{"formula": "β-AlInxGa1−xO3 (x = 0.25)/β-Al0.75In0.5Ga0.75O3 heterojunction grown on β-Al0.75In0.25GaO3(010)", "xc": "an ML model of a dielectric-dependent hybrid with spin–orbit coupling", "remark": "this method failed a lab check", "hole barrier from the first layer into the second [eV]": -0.13}